Machine-learning estimates for possibly hypothetical materials (not first-principles results).

1. Fe$_{24}$Si$_{7}$Sn$_{7}$BiB [Cmm2, No. 35]: ML-DFT (r2SCAN) plasma frequency 2.24 eV
2. FePdTe2 [Pc]: ML-DFT (r2SCAN) plasma frequency 2.22 eV
3. ZrVAl [Amm2, No. 38]: ML-DFT (r2SCAN) plasma frequency 1.44 eV
4. Co$_{3}$InGe [R$\bar{3}$m, No. 166]: ML-DFT (r2SCAN) plasma frequency 3.07 eV
5. Mn$_{2}$Rh$_{2}$H [Cmce, No. 64]: ML-DFT (r2SCAN) plasma frequency 3.18 eV
6. Zr$_{3}$Co$_{2}$Ni$_{5}$Sn$_{5}$ [P1, No. 1]: ML-DFT (r2SCAN) plasma frequency 1.47 eV
7. Y$_{4}$Rh$_{5}$Al [P4/mmm, No. 123]: ML-DFT (r2SCAN) plasma frequency 3.78 eV
8. SrZr$_{8}$PtC$_{5}$O$_{7}$ [P4mm, No. 99]: ML-DFT (r2SCAN) plasma frequency 2.94 eV
9. Ti$_{8}$Ta$_{2}$Rh [C2/m, No. 12]: ML-DFT (r2SCAN) plasma frequency 2.39 eV
10. Hf$_{2}$TiIn [I4/mmm, No. 139]: ML-DFT (r2SCAN) plasma frequency 2.55 eV
11. Zr$_{2}$SbP [P6$_{3}$/mmc, No. 194]: ML-DFT (r2SCAN) plasma frequency 2.47 eV
12. CaNb$_{2}$As$_{2}$ [C2/m, No. 12]: ML-DFT (r2SCAN) plasma frequency 2.41 eV